Q: What does ML-DFT-r2SCAN give for Nd₅Mg₂ (C2/c)?
A: The G-modulus is 15.4 GPa.

Q: What does ML-DFT-r2SCAN give for ScV₁₃CuSi₂B₃₃ (Cm)?
A: The G-modulus is 220 GPa.

Task: estimate the ML-DFT-r2SCAN result for ScNiCoSi2 (P212121).
Answer: G-modulus 93 GPa

Q: What does ML-r²SCAN+rVV10 give for Ag2BeSiSe4 (Pc)?
A: The G-modulus is 19.6 GPa.

Q: What does ML-r²SCAN+U give for K₂Ta₆Mo₄Br₉Cl₁₈ (P1̄)?
A: The G-modulus is 7.6 GPa.

Task: estimate the ML-r²SCAN+rVV10 result for Ag2AlGeS4 (I-4).
Answer: G-modulus 12.6 GPa

Q: What does ML-DFT-r2SCAN give for Zr₅Mn (C2/m)?
A: The G-modulus is 40.6 GPa.

Task: estimate the ML-r²SCAN+rVV10 result for Na₅Nd₄Sn₄O₁₆Cl (I4̄).
Answer: G-modulus 45.0 GPa